Approximate values from a learned model (not simulated directly):

When Mg12Ta10Ti5Ir3 in R3c is calculated with ML-DFT (r2SCAN), the reflectivity (650 nm) is 61 %.
When rhombohedral AsNd2S in R-3m, no. 166 is calculated with ML-DFT (r2SCAN), the reflectivity (650 nm) is 14 %.
When orthorhombic HfMo14Sb in Cmmm, no. 65 is calculated with ML-DFT (r2SCAN), the reflectivity (650 nm) is 62 %.
We ran ML-DFT (r2SCAN) on cubic InScSn2 in Fm-3m, no. 225 and found that its reflectivity (650 nm) is 73 %.